compound & functional & vertical distance across the interface [Å] \\
\hline
Tl(0001) on BaSO4(001) (baryte structure) & ML-r²SCAN+rVV10 & 2.6 \\